Estimated by a model fitted to DFT

At the estimated r2SCAN+rVV10 level, a body-centered cubic Ag$_3$PO$_4$(110)/orthorhombic Na$_2$S$_5$(110) stack shows a work of separation W$_{sep}$ of 0.76 J m-2.

At the estimated r2SCAN+rVV10 level, an orthorhombic Ag$_3$PS$_4$(010)/M-NdNbO$_4$(22-1) stack shows a work of separation W$_{sep}$ of 0.77 J m-2.

At the estimated r2SCAN+rVV10 level, a rhombohedral LiPb(01-12)/B2 TbZn(110) stack shows a work of separation W$_{sep}$ of 1.77 J m-2.

According to estimated r2SCAN+rVV10, a 3C-Ag(110)/H-phase Ti$_2$AlN(0001) stack has a work of separation W$_{sep}$ of 3.04 J m-2.

At the estimated r2SCAN+rVV10 level, Fm-3m Cu(111) on Cccm SrGa2Te4(110) (remark: this method failed a lab check: work of separation) shows a work of separation W$_{sep}$ of 1.41 J m-2.

At the estimated r2SCAN+rVV10 level, a monoclinic La$_2$SiO$_5$(100)/tetragonal SrMoO$_4$(112) stack shows a work of separation W$_{sep}$ of 1.26 J m-2.

At the estimated r2SCAN+rVV10 level, P63/mmc Mo2GaC(0001) on Pnma TiB(001) shows a work of separation W$_{sep}$ of 5.32 J m-2.

At the estimated r2SCAN+rVV10 level, I4/mmm In(001) on F-43m SiGe(110) (remark: this method failed a lab check: work of separation) shows a work of separation W$_{sep}$ of 1.58 J m-2.

According to estimated r2SCAN+rVV10, a cubic ScAs(100)/hexagonal ScTe(10-11) stack has a work of separation W$_{sep}$ of 0.98 J m-2.

At the estimated r2SCAN+rVV10 level, P3221 CaIr2P2(10-10) on P-62m CaAgAs(10-10) shows a work of separation W$_{sep}$ of 1.89 J m-2.

According to estimated r2SCAN+rVV10, a tetragonal Fe$_2$B(001)/cubic MgS(100) stack (remark: this method failed a lab check: work of separation) has a work of separation W$_{sep}$ of 1.56 J m-2.

According to estimated r2SCAN+rVV10, an orthorhombic Y$_4$C$_5$(110)/cubic AuZn(100) stack has a work of separation W$_{sep}$ of 2.06 J m-2.

According to estimated r2SCAN+rVV10, a bcc Cs(110)/cubic HoTe(100) stack has a work of separation W$_{sep}$ of 0.44 J m-2.

At the estimated r2SCAN+rVV10 level, I41/a CaMoO4(001) on Pm-3m SrMnO3(100) shows a work of separation W$_{sep}$ of 1.73 J m-2.

At the estimated r2SCAN+rVV10 level, P-3m1 Ti2O(10-10) on C2/m Ni3Sn4(001) shows a work of separation W$_{sep}$ of 3.68 J m-2.

According to estimated r2SCAN+rVV10, a body-centered cubic Nb(100)/orthorhombic CdP$_2$(100) stack (remark: this method failed a lab check: work of separation) has a work of separation W$_{sep}$ of 3.06 J m-2.

At the estimated r2SCAN+rVV10 level, a tetragonal BaNb$_4$O$_6$(001)/cubic NaCl(110) stack (remark: this method failed a lab check: work of separation) shows a work of separation W$_{sep}$ of 0.77 J m-2.

According to estimated r2SCAN+rVV10, a cubic ZrIr$_3$(100)/tetragonal HgCdTe$_2$(001) [zincblende (100)] stack (remark: this method failed a lab check: work of separation) has a work of separation W$_{sep}$ of 2.49 J m-2.

According to estimated r2SCAN+rVV10, a 3C-Ag(111)/trigonal HfS$_2$(0001) stack (remark: this method failed a lab check: work of separation) has a work of separation W$_{sep}$ of 0.66 J m-2.

According to estimated r2SCAN+rVV10, an orthorhombic Bi$_2$GeO$_5$(100)/tetragonal ZnSiAs$_2$(100) stack has a work of separation W$_{sep}$ of 0.81 J m-2.

According to estimated r2SCAN+rVV10, a B1 ErAs(100)/monoclinic As$_2$Te$_3$(100) stack (remark: this method failed a lab check: work of separation) has a work of separation W$_{sep}$ of 0.45 J m-2.

At the estimated r2SCAN+rVV10 level, a hexagonal VB$_2$(10-11)/β-TeO$_3$(11-20) stack (remark: this method failed a lab check: work of separation) shows a work of separation W$_{sep}$ of 4.6 J m-2.

According to estimated r2SCAN+rVV10, Pm-3m Sr3SnO(100) on P-1 HfZrO4(101) [baddeleyite (-101)] (remark: this method failed a lab check: work of separation) has a work of separation W$_{sep}$ of 1.37 J m-2.

According to estimated r2SCAN+rVV10, P4/mmm FePt(100) on I4/mcm Fe2B(001) has a work of separation W$_{sep}$ of 4.81 J m-2.

According to estimated r2SCAN+rVV10, P63/mmc Ti3Al(0001) on P2/c ZnWO4(110) (remark: this method failed a lab check: work of separation) has a work of separation W$_{sep}$ of 3.1 J m-2.

According to estimated r2SCAN+rVV10, a TiSi$_2$(001) (Cmcm)/tetragonal MnF$_2$(110) stack (remark: this method failed a lab check: work of separation) has a work of separation W$_{sep}$ of 0.89 J m-2.

At the estimated r2SCAN+rVV10 level, an α-Li$_2$O(111)/cubic ZnTe(111)B stack shows a work of separation W$_{sep}$ of 0.46 J m-2.

According to estimated r2SCAN+rVV10, a rhombohedral Ni$_3$S$_2$(10-11)/cubic Pd$_{13}$Te$_3$(100) stack has a work of separation W$_{sep}$ of 2.16 J m-2.

According to estimated r2SCAN+rVV10, a tetragonal Nb$_5$Te$_4$(110)/tetragonal Ba$_2$PbO$_4$(110) stack (remark: this method failed a lab check: work of separation) has a work of separation W$_{sep}$ of 1.92 J m-2.

According to estimated r2SCAN+rVV10, Fm-3m MgSe(100) on Pm-3m KTaO3(110) has a work of separation W$_{sep}$ of 0.92 J m-2.

According to estimated r2SCAN+rVV10, a hexagonal WB$_2$(0001)/tetragonal Pd$_4$S(001) stack has a work of separation W$_{sep}$ of 5 J m-2.

According to estimated r2SCAN+rVV10, a tetragonal CdSnP$_2$(110)/tetragonal AlGaAs$_2$(112) [zincblende (110)] stack has a work of separation W$_{sep}$ of 1.75 J m-2.